Estimates, from a fitted model

For each compound: ML-estimated bandgap [electron volts]; ML-estimated bulk modulus [GPa]; ML-estimated highest phonon frequency [wavenumbers]; ML-estimated thermal conductivity [W/(m K)]; ML-estimated static dielectric constant
Mg3P 1.2 48.3 310 20 17.7
AgYPbSe3 1.3 48.1 180 0.64 27.0
B3Br (Fdd2) 3.4 67 1300 18 7.2
CsNdSnS4 2.7 24.1 370 0.9 11.3
B8Ba2Ca3O26W3 4.0 77 1400 2.4 10.6
CsPrAlGaS5 3.4 31.5 500 0.77 11.3
Pt0.02Ge0.98O2 4.4 129 910 34 11.0
Pr0.2Nd1.8CuS4 1.9 76 350 1.1 19.6
CsBr0.92I0.08 6.7 15.3 83 0.75 6.5
Sb2Se2.81S0.19 1.2 29.4 250 0.79 83
Bi8Te7Se5 0.24 39.7 150 1.1 94
Co4SiC4 (P63mc) 0.65 221 960 11 21.4
Ba0.3Mg0.7Se 3.3 45.4 290 1.6 11.8
ZrSr3W2O9 1.1 167 790 2.7 21.3
Cs0.4Rb0.6LuS2 3.8 48.5 290 2.0 10.5
OsSi4As4 1.3 106 470 6.7 18.8